{"compound": "Gd₄Sc₂Ti₃O₁₅", "space_group": "P4̄m2", "method": "ML-r²SCAN", "ε∞": 4.81}
{"compound": "ScTa₃Ga₆W₁₁C₉", "space_group": "P6̄2m", "method": "ML-r²SCAN, quasi-harmonic to first order", "mean linear thermal expansion coefficient at 300 K from r2SCAN [×10⁻⁶ K⁻¹]": 6.1}
{"compound": "K₃SbO₃S", "space_group": "P2₁/m", "system": "V_{S}", "method": "ML-r²SCAN with HSE06 band edges", "remark": "further charges may be stable", "trap level Et − Ev (0/+1) [eV]": 1.34}
{"compound": "Cu3IrRu5O19", "space_group": "P4/nmm", "system": "(103) surface", "method": "ML-RPBE", "RPBE adsorption energy of C [eV]": 2.64}
{"compound": "Au₃ScO₆", "space_group": "P1̄", "system": "N_{O}", "method": "ML-r²SCAN with HSE06 band edges", "remark": "further charges may be stable", "trap level Et − Ev (-1/0) [eV]": 2.10}
{"compound": "interface of InP₀.₂₅As₀.₇₅ with CdTe₀.₃₁₂₅Se₀.₆₈₇₅, pseudomorphic on Hg₀.₄₃₇₅Mg₀.₅₆₂₅Se(110)", "method": "ML-HSE06 + spin-orbit coupling", "remark": "this method failed a lab check", "valence band offset Ev(InAs₀.₇₅P₀.₂₅) − Ev(CdSe₀.₆₈₇₅Te₀.₃₁₂₅) [eV]": 0.25}
{"compound": "Li5La3MnO8", "space_group": "P-42m", "method": "ML-HSE", "ε∞": 3.82}
{"compound": "ordered CaTe₀.₂₅Se₀.₇₅", "space_group": "R3m", "system": "Al_{Te}, in the growth limit that most favours this defect", "method": "ML-r²SCAN+rVV10 with HSE06 band edges", "remark": "further charges may be stable", "E_form (EF at midgap) [eV]": 2.55}
{"compound": "Co₂Al₉(101) (P2₁/c)/Ba₂PdF₆(100) (Cmce) interface", "method": "ML-r²SCAN+rVV10 with HSE06 band edges", "remark": "this method failed a lab check", "ΦBn [eV]": 1.08}
{"compound": "Ti6IrP2", "space_group": "P-62m", "method": "ML-r²SCAN", "shear modulus G [GPa]": 87}
{"compound": "CsDyBi₂Se₅", "space_group": "Pnma", "system": "(001)-oriented surface", "method": "ML-r²SCAN+rVV10", "surface energy γ [J/m²]": 0.37}
{"compound": "melt-quenched amorphous Sb₀.₄₁C₀.₁₅S₀.₄₄", "method": "ML-r²SCAN", "remark": "a learned potential made the glass", "static dielectric constant ε0": 21.2}